Crystal  Symmetry  System  Theory  Remark  Result
monoclinic CaB<sub>2</sub>S<sub>4</sub>  No. 9  -  ML-r²SCAN  -  electronic permittivity 4.90
NaTa<sub>0.75</sub>Sb<sub>0.25</sub>O<sub>3</sub>/KTaO<sub>3</sub> heterojunction, coherently strained to (001)-oriented BaSnO<sub>3</sub>  -  -  an ML model of a dielectric-dependent hybrid with spin–orbit coupling  this method failed a lab check  electron barrier from the first layer into the second -0.25 eV
α-Al(111)/orthorhombic ZnSiN<sub>2</sub>(010)  -  -  ML-r2SCAN+rVV10 with HSE06 band edges  this method failed a lab check  electron barrier 1.95 eV
monoclinic Ra<sub>2</sub>AlSbO<sub>6</sub>  No. 14  at 300 K  ML-r²SCAN  -  isotopically pure lattice thermal conductivity 4.1 W/(m K)